Estimates from a network trained on simulations (not calculations):

Calculations on the KTaₓSb₁₋ₓO₃ (x = 0.5)/LaScO₃ interface on a (001) Ba₀.₅Pb₀.₅HfO₃ substrate with an ML model of a dielectric-dependent hybrid with spin–orbit coupling (remark: this method failed a lab check) yield a valence band offset of KTa₀.₅Sb₀.₅O₃ with respect to LaScO₃ of -0.21 eV.
With ML-HSE06+D3, we obtain for CdAlSbSe in R3m (remark: without LO-TO splitting) an ω_max(Γ) of 349 cm-1.
With ML-HSE, we obtain for the (010) surface of NaLa2SbO6 in P21/c (from the bulk band edges) an ionization potential (IP) of 7.01 eV.
With ML-r2SCAN with HSE06 band edges, we obtain for interstitial Cd in SrCd₂S₃ in P3̄m1 (remark: further charges may be stable) a (+1/0) charge transition level above the VBM of 2.23 eV.
Calculations on BaSb₂Te₄ in C2/m with ML-r2SCAN and r2SCAN+rVV10 yield a low-frequency dielectric constant of 39.1.
With an ML model of a dielectric-dependent hybrid with spin–orbit coupling, we obtain for KTaO3/KTa0.25Nb0.75O3 on K0.5Na0.5NbO3(001) (remark: this method failed a lab check) a conduction band offset of KTa₀.₂₅Nb₀.₇₅O₃ with respect to KTaO₃ of -0.59 eV.
Calculations on Zn2ScTi2NbO10 in Pbcm with ML-r²SCAN yield an estimated band gap Eg of 2.88 eV.
With ML-r2SCAN+rVV10 with HSE06 band edges, we obtain for the F4̄3m ZnTe (110)/P4₂/nmc HfO₂ (001) heterointerface a valence band offset of ZnTe with respect to HfO₂ of 3.67 eV.
With ML-PBEsol with spin–orbit coupling, we obtain for RhPt₄B₃ in Cc a bulk resistivity at room temperature of 29.6 μΩ cm.
Calculations on the (10-12) surface of Hf4Fe3Si3B4Au in P6/mmm with ML-r²SCAN yield a surface energy σ of 2.30 J/m2.
With ML-r2SCAN with HSE06 band edges, we obtain for ScPt3 on Si(111), with segregated Er (remark: this method failed a lab check; 4f levels left out) a Schottky barrier height for electrons of 0.56 eV.
Calculations on a HfBe gate electrode on amorphous Al₂O₃ with ML-r²SCAN (remark: a learned potential made the glass) yield an unrelaxed work of separation of 3.62 J/m2.
With ML-r²SCAN, we obtain for a-Ge₂₄.₆Al₁₀.₅O₆₄.₉ (remark: a learned potential made the glass) an ε(0) of 6.85.
Calculations on As on S's site in SnS in Pnma (in the growth that favours it most) with ML-r2SCAN+rVV10 with HSE06 band edges (remark: further charges may be stable) yield a defect formation energy at mid-gap of 0.38 eV.
With ML-r²SCAN, we obtain for MgTlGaTe₄ in C2/m a r2SCAN electronic dielectric constant of 9.6.
With ML-r²SCAN, we obtain for SrAgAl3 in I-4m2 a shear modulus of 38.0 GPa.